1. Ta-terminated CuAl2-type Ta2B(001)/CuPd(110) interface: ML-r²SCAN+rVV10 metal–substrate distance 2.21 angstrom
2. Ca4O12PdTi3 [P-1]: ML-DFT-r2SCAN R (below E_g) 0.197
3. Ag2Cs2Se4Zr [Pmm2]: ML-r²SCAN+rVV10 electron effective mass along c 0.60 m₀
4. amorphous Zr-W-O (cation ratio Zr:W = 89:11): ML-r²SCAN+rVV10 (remark: a learned potential made the glass) average cation CN 6.42
5. Cs2NaSb2Sc [Ibam]: ML-r²SCAN shifted to the HSE06 gap + spin-orbit coupling estimated absorption onset energy minus bandgap 0.304 eV
6. Ag2AlGaSe4 [I-4]: ML-r²SCAN+rVV10 hole effective mass along c 0.65 m₀
7. Ba2BiO6V [R-3]: ML-DFT-r2SCAN centre of the most intense infrared absorption band 291 cm-1
8. AgBiS4Zr [Cm]: ML-DFT-r2SCAN Debye temp. 203 K